These calculated values have been blurred a little, so none is exact

At the approximate DFT-HSE06 level, a nearest-neighbor La$_{\mathrm{Hf}}$–Mg$_{\mathrm{Hf}}$ pair in o-hafnium dioxide in Pca2$_{1}$ (remark: the host may rearrange around La_Hf–Mg_Hf(+1); the host may rearrange around Mg_Hf(+1)) shows a binding energy (positive if they attract) (La_Hf(0) + Mg_Hf(+1) → La_Hf–Mg_Hf(+1)) of 0.83 eV.